ML estimates for real and hypothetical materials (not calculations):

Calculations on BaAu2GeSe3S in P1 with ML-r²SCAN+rVV10 and r²SCAN yield a maximum e33 over all directions of 0.20 C/m².

Calculations on Bi2MgMnO6 in R3 with ML-r²SCAN+U and HSE06 yield a maximum e33 over all directions of 4.16 C/m².

Calculations on ordered Zn0.75Cd0.25S in P-43m with ML-r2SCAN yield a maximum e33 over all directions of 0.21 C/m².

With ML-r2SCAN, we obtain for SrUSe3O10 in Cc a maximum e33 over all directions of 0.53 C/m².

Calculations on ThPdBi in F-43m with ML-r2SCAN yield a maximum e33 over all directions of 0.27 C/m².

Calculations on Ba3Li2Al2SiPd3S9 in C2 with ML-r2SCAN yield a maximum e33 over all directions of 0.37 C/m².

With ML-r2SCAN, we obtain for La3ErAg4Se8 in P1 a maximum e33 over all directions of 0.20 C/m².

Calculations on Mg4Hg5GeTe7Se2 in Ama2 with ML-r²SCAN+rVV10 and r²SCAN yield a maximum e33 over all directions of 0.26 C/m².

With ML-r2SCAN, we obtain for TeS3O9 in Cc a maximum e33 over all directions of 0.84 C/m².

Calculations on Dy3ZnCrS7 in P63 with ML-r²SCAN and HSE06 yield a maximum e33 over all directions of 0.78 C/m².

Calculations on MnIn2Te3S in P1 with ML-r²SCAN+rVV10 and PBEsol+U yield a maximum e33 over all directions of 0.22 C/m².

With ML-r²SCAN+rVV10 and r²SCAN, we obtain for SrLaPS in R3m a maximum e33 over all directions of 0.18 C/m².

With ML-r2SCAN, we obtain for ZnScPS in R3m a maximum e33 over all directions of 0.36 C/m².

With ML-r²SCAN+rVV10 and r²SCAN, we obtain for BaSrAgBi in F-43m a maximum e33 over all directions of 0.05 C/m².

Calculations on CuGeOC in Pmc2_1 with ML-r2SCAN yield a maximum e33 over all directions of 0.65 C/m².

With ML-r²SCAN+U and HSE06, we obtain for TaSi2WO6 in R3 a maximum e33 over all directions of 0.56 C/m².

With ML-r2SCAN, we obtain for Sr2LaGaSe5 in Cmc2_1 a maximum e33 over all directions of 0.21 C/m².

With ML-r²SCAN+rVV10 and r²SCAN, we obtain for Ag2CuNbTe4 in P-42m a maximum e33 over all directions of 0.11 C/m².

Calculations on barium triselenide in Cmc2_1 with ML-r²SCAN+rVV10 and r²SCAN yield a maximum e33 over all directions of 0.30 C/m².

With ML-r2SCAN, we obtain for Hg2BeZnS4 in I-42m a maximum e33 over all directions of 0.45 C/m².

With ML-r²SCAN+rVV10 and r²SCAN, we obtain for tellurium monoxide in C2 a maximum e33 over all directions of 2.27 C/m².

Calculations on Zr3MoN6 in Cmc2_1 with ML-r2SCAN yield a maximum e33 over all directions of 0.43 C/m².

With ML-r2SCAN, we obtain for TlBS3 in Cc a maximum e33 over all directions of 0.87 C/m².

With ML-r²SCAN+U and HSE06, we obtain for Ni3SnO5 in Pba2 a maximum e33 over all directions of 0.38 C/m².

Calculations on Pr2Cu2O2SeS in P4mm with ML-r2SCAN yield a maximum e33 over all directions of 0.24 C/m².

Calculations on K2Bi2Si3O10 in Fdd2 with ML-r2SCAN yield a maximum e33 over all directions of 1.05 C/m².

Calculations on Zn3Be9O16 in P-4m2 with ML-r²SCAN+U and HSE06 yield a maximum e33 over all directions of 0.20 C/m².

Calculations on KMgAsO4 in Pna21 with ML-r²SCAN+rVV10 and r²SCAN yield a maximum e33 over all directions of 0.44 C/m².

Calculations on lithium nitrate in R3m with ML-r2SCAN yield a maximum e33 over all directions of 0.52 C/m².

With ML-r²SCAN+rVV10 and r²SCAN, we obtain for Rb3SbTe3Se in R3m a maximum e33 over all directions of 0.23 C/m².

Calculations on BeCa7Te8 in F-43m with ML-r²SCAN+rVV10 and r²SCAN yield a maximum e33 over all directions of 0.16 C/m².

With ML-r²SCAN+rVV10 and r²SCAN, we obtain for Zn4As2S in I-42d a maximum e33 over all directions of 0.18 C/m².